# Neural-network predictions for materials that may not exist

formula & space group & case & theory & remark & result \\
\hline
Hf$_2$Lu$_2$Ba$_5$O$_{11}$F$_2$ & I4/mmm, tetragonal & - & ML-r²SCAN & - & electron band mass 0.7 mₑ \\
ZnNd$_2$Te$_4$ & Pnma, orthorhombic & vacancy on the zinc sublattice, growth conditions giving the lowest defect formation energy & ML-r2SCAN with HSE06 band edges & further charges may be stable & formation energy (E$_F$ = E$_g$/2) 0.6 eV \\
InNi$_4$Sc$_5$ & P6$_3$/mmc, hexagonal & - & ML-r²SCAN & - & predicted E$_{gap}$ 0.0 eV \\
TlCeSiS4 & P-1 & (111) surface, from the bulk band edges & ML-HSE06 & - & ionization energy 5.8 eV \\